ML estimates for possibly hypothetical materials (not simulated directly):

* Rb₂Li₂GeO₄ (P1̄), (010)-oriented surface, from the bulk band edges: ML-HSE06 ionisation energy 4.27 eV
* CaMg₃B₄F₂₀ (C2/c), (510)-oriented surface, from the bulk band edges: ML-HSE06 ionisation energy 11.34 eV
* olivine-type Ca₂SnS₄, (121)-oriented surface, from the bulk band edges: ML-HSE06 ionisation energy 6.96 eV
* Ca2Sb2Se5 (P21/c), (100) surface, from the bulk band edges: ML-HSE06 ionisation energy 5.01 eV
* Ba₂TiO₄ (P4₂/ncm), (001)-oriented surface, from the bulk band edges: ML-HSE06 ionisation energy 3.98 eV
* Y2ZnO4 (I4/mmm), (001) surface, from the bulk band edges: ML-HSE06 ionisation energy 5.93 eV
* AsSb₃Te₆ (R3̄m), (022̄1)-oriented surface, from the bulk band edges: ML-r²SCAN+rVV10 ionisation energy 4.71 eV
* Ba₂GeO₄ (Pna2₁), (013)-oriented surface, from the bulk band edges: ML-HSE06 ionisation energy 6.22 eV
* K₂₄Ir₈O₃₃ (Amm2), (013)-oriented surface, from the bulk band edges: ML-r2SCAN ionisation energy 3.10 eV
* Ca₅FeO₆ (C2/m), (131)-oriented surface, from the bulk band edges: ML-r2SCAN ionisation energy 3.15 eV
* SiS2 (Pa-3), (100) surface, from the bulk band edges: ML-r²SCAN+rVV10 ionisation energy 6.02 eV
* La₅O₂NSe₄ (C2/m), (001)-oriented surface, from the bulk band edges: ML-r2SCAN ionisation energy 5.34 eV
* NiZrF₆ (P1̄), (011̄)-oriented surface, from the bulk band edges: ML-r2SCAN ionisation energy 8.98 eV
* CrO₃ (C2/m), (201̄)-oriented surface, from the bulk band edges: ML-HSE06 ionisation energy 9.76 eV
* SrTe2F10 (C2/c), (001) surface, from the bulk band edges: ML-HSE06 ionisation energy 8.65 eV
* Er2O2Se (P-3m1), (01-11) surface, from the bulk band edges: ML-r2SCAN (remark: 4f levels left out) ionisation energy 5.19 eV
* LiLaF₄ (I4₁/a), (100)-oriented surface, from the bulk band edges: ML-HSE06 ionisation energy 10.11 eV
* AuMoO₄F (C2/m), (201̄)-oriented surface, from the bulk band edges: ML-HSE06 ionisation energy 9.35 eV
* SrLaAgSe₂S (Cmcm), (112)-oriented surface, from the bulk band edges: ML-r²SCAN+rVV10 ionisation energy 4.97 eV
* AlSbO₄ (C2/m), (001)-oriented surface, from the bulk band edges: ML-r2SCAN ionisation energy 7.91 eV
* CaYSe₂F (P4/nmm), (001)-oriented surface, from the bulk band edges: ML-r2SCAN ionisation energy 5.30 eV
* TiO₂ (Pbca), (010)-oriented surface, from the bulk band edges: ML-r2SCAN ionisation energy 8.01 eV
* P₂Se₃ (C2/m), (100)-oriented surface, from the bulk band edges: ML-r²SCAN+rVV10 ionisation energy 5.14 eV
* Ca₃Ti₂O₅F₄ (I4/mmm), (001)-oriented surface, from the bulk band edges: ML-HSE06 ionisation energy 7.35 eV